# Output of a DFT surrogate for materials that may not exist (not simulated directly)

ML-r²SCAN run on Tc dissolved in Ni at 600 K finished: grain-boundary segregation free energy ΔG_seg = -0.22 eV
ML-r²SCAN run on BiAsS3 (space group P63) finished: hole eff. mass = 1.45 m_e
ML-r²SCAN run on Sc4PdGa12 (space group C2221) finished: incompressibility = 92 GPa
ML-r²SCAN+rVV10 with HSE06 band edges run on I4/mmm BaO2(110) on Fm-3m Li2S(110), fit 3 finished: Ev(BaO2) - Ev(Li2S) = -0.49 eV